compound, space group, case, functional, remark, result
amorphous Fe52Ga27B14Mo7, -, -, ML-r2SCAN meta-GGA, a learned potential made the glass, volumetric mass density 7.69 g/cm3
Au2Ga on Si(001), -, -, ML-r2SCAN meta-GGA, -, interface energy per unit area 0.47 J/m2
ZnV3O(PO4)3, No. 4, -, ML-r²SCAN+U, -, hole mass 9.1 m_0
ZrSiO4(110) deposited on NaF(100), -, -, ML-r²SCAN+rVV10 with HSE06 band edges, -, valence band offset (ZrSiO4 relative to NaF) 1.50 eV
NaAs3O4Cl2, No. 38, -, ML-HSE06 hybrid DFT, -, predicted band gap Eg 3.68 eV
Li2O2, P-6, -, ML-r2SCAN meta-GGA, -, ε(0) 8.6
ZrTeSe, No. 11, -, ML-r²SCAN+D4, -, bulk elastic modulus 26.1 GPa
Mg3Zn2O7, No. 155, -, ML-r²SCAN+U, -, average electron effective mass 1.54 m_0
Nb2S2IBr, No. 44, -, ML-r²SCAN+rVV10, -, formation energy from the elements -1.14 eV/atom
LaNiPdSb2 (001) surface, No. 129, -, ML-r2SCAN meta-GGA, -, work function φ 4.20 eV
La4Ni3Ir, No. 25, -, ML-r2SCAN meta-GGA, -, shear modulus 14.5 GPa
ScTi4In3O14 (011) surface, No. 2, from the bulk band edges, ML-r2SCAN meta-GGA, -, valence band maximum below the vacuum level 7.45 eV
monolayer WS2 on Mg(0001), -, -, ML-r²SCAN+rVV10, -, unrelaxed work of adhesion 0.46 J/m2
SrHfO3/CaHfO3 on NdGaO3(001), -, -, an ML model of a dielectric-dependent hybrid + SOC, this method failed a lab check, valence band offset (SrHfO3 relative to CaHfO3) -0.07 eV
amorphous As24Se43Zn33, -, -, ML-r²SCAN with HSE06's shift, a learned potential made the glass; this method failed a lab check, predicted Tauc-plot optical bandgap 1.67 eV
La2Th4In3, No. 64, -, ML-r2SCAN meta-GGA, -, plasma frequency ωp 2.25 eV
Mg2GaAsN4, Pc, -, ML-r2SCAN meta-GGA, -, ε∞ (r2SCAN) 4.62
BiIn2GaS6, P21/m, "Si on Ga's site, in the growth that favours it most", ML-r²SCAN+rVV10 with HSE06 band edges, further charges may be stable, formation energy with the Fermi level at midgap -0.08 eV
AlP–InxGa1−xSb (x = 0.0625) heterointerface grown on InP(001), -, -, ML-HSE06 + SOC, this method failed a lab check, conduction band offset (In0.0625Ga0.9375Sb relative to AlP) 0.58 eV
GdB2–ZnTe(001) interface, -, -, ML-r²SCAN with HSE06 band edges, this method failed a lab check; 4f levels left out, electron injection barrier 0.89 eV
Cu2BiS2, No. 6, -, ML-r2SCAN meta-GGA, without LO-TO splitting, highest optical phonon frequency at Γ 316 cm^-1
LaBiOSe2, No. 5, -, ML-HSE06 hybrid DFT, -, predicted band gap Eg 1.42 eV
CsCu(SO4)(OH), P-1, -, ML-r²SCAN+rVV10 and HSE06, -, electronic part of the relative permittivity (εel) 2.64
Sr3IrS6 (111) surface, No. 14, -, ML-r2SCAN meta-GGA, -, valence band maximum below the vacuum level 4.95 eV